Rough figures, taken from calculations and perturbed at random.

The approximate DFT (r2SCAN) result for the lowest energy found relative to the nearest pair (charge -1, 4.54 Å apart) of a substitutional Sn impurity at the Hf site neighboring a substitutional In impurity at the Hf site (Sn(Hf)–In(Hf)) in monoclinic HfO2 is -0.12 eV.
The lowest energy found relative to the nearest pair (charge -1, 4.5 Å apart) for a substitutional Zn impurity at the Ga site neighboring a substitutional B impurity at the Ga site (Zn(Ga)–B(Ga)) in wurtzite GaN (P6_3mc, No. 186), according to approximate DFT (r2SCAN), is 0.36 eV.
Estimated lowest energy found relative to the nearest pair (charge 0, 4.67 Å apart) for a substitutional F impurity at the O site neighboring a substitutional Al impurity at the Sn site (F(O)–Al(Sn)) in rutile SnO2 (approximate DFT (r2SCAN)): 0.6 eV.
If approximate DFT (r2SCAN) is used for a S vacancy neighboring a substitutional Re impurity at the Mo site (V(S)–Re(Mo)) in molybdenite (MoS2) (P6_3/mmc, No. 194), the resulting lowest energy found relative to the nearest pair (charge +1, 4.61 Å apart) is 0.12 eV.
